Surrogate-model predictions

Within estimated r2SCAN+rVV10, Rb₂SnCl₆(111) (Fm3̄m)/InSe(0001) (R3m) is found to have a work of separation of 0.23 J/m².
Within estimated r2SCAN+rVV10, Pb₂O₃(101̄) (P2₁/c)/ZrOS(110) (P2₁3) is found to have a work of separation of 1.3 J/m².
Within estimated r2SCAN+rVV10, ErMg(100) (Pm3̄m)/YSi(111) (Cmcm) is found to have a work of separation of 2.13 J/m².
Ge(110) (Fd3̄m)/CaZrO₃(100) (Pnma) was studied in estimated r2SCAN+rVV10, where its work of separation equals 1.37 J/m².
Fm-3m CoSi2(111) on P4/mbm Nb3B2(100) was studied in estimated r2SCAN+rVV10, where its work of separation equals 3.82 J/m².
Zn₃P₂(100) (P4₂/nmc)/Sr₂Ta₂O₇(010) (Cmcm) was studied in estimated r2SCAN+rVV10, where its work of separation equals 0.85 J/m².
Within estimated r2SCAN+rVV10, PtSn₂(110) (Fm3̄m)/TaNi₃(001) (Pmmn) is found to have a work of separation of 2.74 J/m².
Within estimated r2SCAN+rVV10, PaIr₃(110) (Pm3̄m)/CoGa(110) (Pm3̄m) is found to have a work of separation of 4.67 J/m².